Task: estimate the ML-r²SCAN+rVV10 result for Ca2Pt2Bi in Cmmm.
Answer: Im ε_inter at ħω = 1.5 eV 12.9

Task: estimate the ML-r²SCAN result for NiAu2 in Fm-3m.
Answer: Im ε_inter at ħω = 1.5 eV 24.2

Q: What does ML-r²SCAN give for YAg2In2 in P4/mmm?
A: The Im ε_inter at ħω = 1.5 eV is 16.4.

Task: estimate the ML-r²SCAN result for CaYRhGa in Amm2.
Answer: Im ε_inter at ħω = 1.5 eV 22.3

Q: What does ML-r²SCAN give for Y5Os4Ge10 in P4/mbm?
A: The Im ε_inter at ħω = 1.5 eV is 18.8.

Task: estimate the ML-r²SCAN result for SrYPdZn in P6_3/mmc.
Answer: Im ε_inter at ħω = 1.5 eV 14.3

Task: estimate the ML-r²SCAN+rVV10 result for BaAg2LiSe4 in I222.
Answer: Im ε_inter at ħω = 1.5 eV 4.40

Task: estimate the ML-r²SCAN result for LaRuGa in I4mm.
Answer: Im ε_inter at ħω = 1.5 eV 26.3

Task: estimate the ML-r²SCAN result for Zr4ZnCa2 in I4/mcm.
Answer: Im ε_inter at ħω = 1.5 eV 26.1

Task: estimate the ML-r²SCAN+rVV10 result for NaVGa2Te4Pt2 in P4_2mc.
Answer: Im ε_inter at ħω = 1.5 eV 11.6

Task: estimate the ML-r²SCAN result for BaAgZnSn2 in I-4m2.
Answer: Im ε_inter at ħω = 1.5 eV 15.7

Task: estimate the ML-r²SCAN result for NaPt in R-3m.
Answer: Im ε_inter at ħω = 1.5 eV 10.3

Q: What does ML-r²SCAN give for InV3Se3 in P6_3/m?
A: The Im ε_inter at ħω = 1.5 eV is 8.0.

Q: What does ML-r²SCAN give for BaNi2Ta in P6_3/mmc?
A: The Im ε_inter at ħω = 1.5 eV is 19.9.

Q: What does ML-r²SCAN give for MgIrAl4Si2 in P4/mmm?
A: The Im ε_inter at ħω = 1.5 eV is 25.0.

Q: What does ML-r²SCAN give for V3ZnTc2 in P6_3/mmc?
A: The Im ε_inter at ħω = 1.5 eV is 41.8.

Task: estimate the ML-r²SCAN result for Ni6Bi5In in Cmmm.
Answer: Im ε_inter at ħω = 1.5 eV 23.9

Task: estimate the ML-r²SCAN result for SrMg4AlIn2 in R-3m.
Answer: Im ε_inter at ħω = 1.5 eV 43.4

Q: What does ML-r²SCAN give for Hf3Zn6Sn3Pt8Rh4 in Cmmm?
A: The Im ε_inter at ħω = 1.5 eV is 25.9.

Task: estimate the ML-r²SCAN result for AuAlSn in F-43m.
Answer: Im ε_inter at ħω = 1.5 eV 15.7

Q: What does ML-r²SCAN give for Ca2YMg12Sn6 in R-3m?
A: The Im ε_inter at ħω = 1.5 eV is 24.1.

Q: What does ML-r²SCAN give for La2Ta4Ga3As in P-4m2?
A: The Im ε_inter at ħω = 1.5 eV is 23.4.

Task: estimate the ML-r²SCAN+rVV10 result for Cd6Ge2OP in C2/m.
Answer: Im ε_inter at ħω = 1.5 eV 11.4

Task: estimate the ML-r²SCAN result for Ru2RhGa3 in P4/mmm.
Answer: Im ε_inter at ħω = 1.5 eV 7.2